Read every value below as a machine-learned estimate of what the stated method would give, not as a calculation or measurement. Some random noise has been added.

If you need the E_bind for neutral pair from neutral constituents (energy released on pairing) for the Zn–Mn complex (Zn(Si)–Mn(Si)) in silicon, estimated hybrid DFT (HSE06) gives about 0.7 eV.
The incremental binding energy (separate cluster and interstitial minus the combined complex, all neutral) for an extra Pt atom between lattice sites added to a complex of one vacancy and three Al on adjoining lattice sites in diamond-cubic Ge (Fd-3m), according to estimated hybrid DFT (HSE06), is about 3.9 eV.
For reference, the estimated hybrid DFT (HSE06) neutral-interstitial binding energy for the complex formed when a single Au interstitial joins a vacant site bordered by two Sb in substitutional positions in germanium is 3.5 eV.
We report the estimated hybrid DFT (HSE06) incremental interstitial binding energy for a single Co interstitial held at a vacancy with three C on neighbouring lattice sites in germanium (remark: all defects neutral) as 2.50 eV.
The estimated hybrid DFT (HSE06) data give the interstitial binding energy (relative to the existing neutral cluster and a distant neutral interstitial, positive if bound) for Si-I containing interstitial Co attached to the vacancy-dopant cluster Sb4V as 1.7 eV.
[estimated hybrid DFT (HSE06)] The binding energy (positive if they attract) (between neutral defects) for Ga at a substitutional site adjacent to Ba at a substitutional site (Ga$_\text{Si}$–Ba$_\text{Si}$) in diamond cubic silicon (Fd$\bar{3}$m) is about 0.9 eV.
Estimated hybrid DFT (HSE06) | a vacancy whose nearest neighbours include one Ga in diamond-cubic germanium with one Nb atom in an interstitial position attached | attachment energy (one extra neutral interstitial joining a neutral cluster, positive if bound) | 2.8 eV
For the binding energy (positive if they attract) (between neutral defects) of an Al<sub>Ge</sub>-O<sub>i</sub> pair in Ge, estimated hybrid DFT (HSE06) yields 1.20 eV.
Note that the estimated hybrid DFT (HSE06) complex binding energy for neutral defects (isolated defects minus complex) for a complex of a substitutional Ta dopant and an interstitial Ta atom in diamond-cubic Ge is 2.11 eV.
Within estimated hybrid DFT (HSE06), the trapping energy (energy released when the neutral cluster binds one more neutral interstitial) for diamond-cubic Ge (Fd-3m) containing an interstitial F atom attached to a vacant site bordered by one S in substitutional positions comes to 1.6 eV.
Note that the estimated hybrid DFT (HSE06) binding energy (positive if they attract) (between neutral defects) for a defect pair of a substitutional Al impurity and a substitutional Ta impurity in diamond cubic Si (Fd-3m, cubic) is 0.9 eV.
Density functional theory with estimated hybrid DFT (HSE06) puts the binding energy (isolated defects minus complex) for neutral defects for F on Si's site next to Nb on Si's site in zinc-blende SiGe (F-43m, an ordered alloy) at 1.6 eV.
